Wherever a method is named below, the value is a machine-learned estimate of what it would give, not a calculation or measurement. Some random noise has been added.

With ML-r2SCAN+rVV10, the work of separation (relaxed, with the impurity staying on whichever surface gives the lower energy) for TiO2-ended cubic perovskite-type SrTiO3(001) coated with Na(110), with an amount of Cl equivalent to 1.11 ML at the boundary (remark: this method failed a lab check: a work of adhesion's change between two substrates) is 1.40 J/m2.
Density functional theory with ML-r2SCAN puts the bulk-to-interface transfer energy (dopant energy at the best interface site minus that in the semiconductor) for the Nb interstitial at an interface site in the ZrSi2 (C49)/SiGe(001) stack (remark: an idealized interface) at about -1.9 eV.
ML-r2SCAN | the GdSi2/Si(001) interface with a single B interstitial (remark: an idealized interface) | dopant segregation energy (positive if the dopant prefers the semiconductor interior to every interface site) | -4.3 eV
For Co on the Ga sublattice and a single As vacancy on neighbouring sites in InGaAs2, we find the ML-HSE06 binding energy (neutral pair relative to its separate neutral parts, positive if bound) to be 0.48 eV.
Question: For Nb at a site normally held by Ge as a nearest neighbour of the Zn_i defect in SiGe (F-43m), what is the pair binding energy (energy of the isolated neutral defects minus that of the neutral pair) in ML-HSE06? Answer: about 1.1 eV.
Density functional theory with ML-r2SCAN puts the relaxed separation work (lower of the values for leaving the impurity on the film or on the substrate) for Cu(111) on MoO2(100) (tugarinovite structure) with B at a coverage of 0.13 ML trapped beneath the film (remark: not checked against measurements) at 1.2 J/m2.
The short answer is that the ML-r2SCAN minimum segregation energy (interface minus semiconductor interior, at the most favourable site) for the S interstitial at the interface of La on Ge(001) (remark: an idealized interface) is -4.2 eV.
Modelling Zn substituting for Si at the buried interface of YZn-covered Si(001) (remark: an idealized interface) with ML-r2SCAN, one finds that the segregation energy (final minus initial energy as the dopant leaves the semiconductor interior for the best interface site) is -2.0 eV.
Estimated defect-pair binding energy for interstitial O captured by the Al monovacancy in θ-Al2O3 (remark: all defects neutral) (ML-HSE06): 4.07 eV.
Question: For Ga occupying one Si site at the Si(001) face beneath a layer of amorphous Ta0.9Nb0.1O2.5 (remark: an idealized interface; a learned potential made the glass), what is the best-site segregation energy in ML-r2SCAN? Answer: 0.1 eV.
The pair binding energy (energy of the isolated neutral defects minus that of the neutral pair) obtained with ML-HSE06 for Pt on a host lattice site directly beside one Zr atom in an interstitial position in germanium is 2.3 eV.
In the case of a single Ba atom replacing In paired with an extra Co atom between lattice sites at nearest-neighbour distance in InP, the neutral-pair binding energy from ML-HSE06 is 1.4 eV.
Method: ML-HSE06; property: neutral-pair binding energy (positive when the pair is more stable than its separate neutral parts); structure: a complex of one F atom in place of a host Te atom and the Li interstitial at nearest-neighbour separation in zinc-blende ZnTe; value: about 0.91 eV.
ML-HSE06 predicts the neutral-interstitial binding energy for Al at an interstitial site bound to the dopant-decorated vacancy TeV in Si to be 5.1 eV.
With exchange and correlation described by ML-HSE06, the interstitial trapping energy (energy before capture minus energy after, neutral charge states throughout) for an interstitial Li atom held at a single SnV defect in silicon is about 1.08 eV.
